Calculated results with some random noise added

{"formula": "wurtzite aluminum nitride", "sg": "P63mc, hexagonal", "case": "complex of substitutional magnesium on the aluminum site and substitutional zirconium on the aluminum site (MgAl–ZrAl)", "xc": "approximate hybrid DFT (HSE06)", "binding energy (positive if they attract) (Mg_Al(-1) + Zr_Al(+1) → Mg_Al–Zr_Al(0)) [eV]": 0.57}
{"formula": "bixbyite indium(III) oxide", "case": "complex of substitutional gallium on the indium site and fluorine at an interstitial site (Ga_{In}–F_{i})", "xc": "approximate hybrid DFT (HSE06)", "remark": "Ga_In–F_i can rearrange into a lower defect; F_i can rearrange into a lower defect", "binding energy (positive if they attract) (Fermi level at the conduction band's bottom) [eV]": -0.25}
{"formula": "C", "sg": "Fd-3m", "case": "Mg on C's site next to P on C's site", "xc": "approximate hybrid DFT (HSE06)", "binding energy (positive if they attract) (between neutral defects) [eV]": 4.37}
{"formula": "ordered Hf0.5Zr0.5O2", "sg": "Pc, monoclinic", "case": "complex of substitutional gallium on the hafnium site and a vacant oxygen site (GaHf–VO), compositionally ordered alloy", "xc": "approximate hybrid DFT (HSE06)", "binding energy (positive if they attract) (between neutral defects) [eV]": 3.7}
{"formula": "zinc-blende boron arsenide", "case": "migration of the hydrogen interstitial, -1 charge state", "xc": "approximate DFT (r2SCAN)", "migration barrier (in all three dimensions) [eV]": 1.45}
{"formula": "zinc-blende InP", "sg": "F-43m", "case": "S on P's site next to Se on P's site", "xc": "approximate hybrid DFT (HSE06)", "binding energy (positive if they attract) (between neutral defects) [eV]": -0.29}
{"formula": "Ga2O3", "sg": "C2/m", "case": "Cl migration by the interstitial mechanism, β-phase, charge +1", "xc": "approximate DFT (r2SCAN)", "migration barrier (along [0 1 0]) [eV]": 0.56}
{"formula": "α-aluminum oxide", "case": "complex of substitutional calcium on the aluminum site and substitutional nitrogen on the oxygen site (CaAl–NO)", "xc": "approximate hybrid DFT (HSE06)", "remark": "Ca_Al–N_O(+4) can rearrange into a lower defect; Ca_Al–N_O(+4) may not be converged; the host may rearrange around Ca_Al–N_O(+4)", "binding energy (positive if they attract) (Ca_Al(+1) + N_O(+3) → Ca_Al–N_O(+4)) [eV]": 2.42}
{"formula": "4H-silicon carbide", "sg": "P63mc, hexagonal", "case": "complex of substitutional phosphorus on the silicon site and substitutional vanadium on the silicon site", "xc": "approximate hybrid DFT (HSE06)", "binding energy (positive if they attract) (P_Si(+1) + vanadium_Si(0) → P_Si–vanadium_Si(+1)) [eV]": 0.15}
{"formula": "ZrSiO4", "sg": "I41/amd", "case": "S migration by the vacancy mechanism, zircon-type, on O's site, paired with a vacancy of O, charge +2", "xc": "approximate DFT (r2SCAN)", "migration barrier (in all three dimensions) [eV]": 2.6}
{"formula": "rutile germania", "case": "migration of the boron interstitial, +3 charge state", "xc": "approximate DFT (r2SCAN)", "migration barrier (along [0 0 1]) [eV]": 0.75}
{"formula": "baddeleyite-type hafnia", "case": "complex of substitutional titanium on the hafnium site and hydrogen at an interstitial site (Ti_{Hf}–H_{i})", "xc": "approximate hybrid DFT (HSE06)", "binding energy (positive if they attract) (Ti_Hf(-1) + H_i(+1) → Ti_Hf–H_i(0)) [eV]": 0.81}
{"formula": "A-lanthana", "case": "complex of a vacant lanthanum site and hydrogen at an interstitial site (Va_{La}–H_{i})", "xc": "approximate hybrid DFT (HSE06)", "remark": "the host may rearrange around v_La–H_i(0); the host may rearrange around v_La(0)", "binding energy (positive if they attract) (between neutral defects) [eV]": 5.07}
{"formula": "diamond cubic silicon", "case": "complex of a substitutional indium atom and nickel at an interstitial site (In_{Si}–Ni_{i})", "xc": "approximate hybrid DFT (HSE06)", "binding energy (positive if they attract) (In_Si(-1) + Ni_i(0) → In_Si–Ni_i(-1)) [eV]": -0.03}
{"formula": "2H-MoS2", "sg": "P63/mmc", "case": "Cl on S's site next to a vacancy of S", "xc": "approximate hybrid DFT (HSE06)", "remark": "Cl_S–v_S(+1) has its parts in two layers", "binding energy (positive if they attract) (Cl_S(+1) + v_S(0) → Cl_S–v_S(+1)) [eV]": 0.02}
{"formula": "bulk 2H-tungsten diselenide", "case": "migration of the arsenic interstitial, neutral, unpaired electrons: 1", "xc": "approximate DFT (r2SCAN)", "migration barrier (within the (0 0 1) plane) [eV]": 0.61}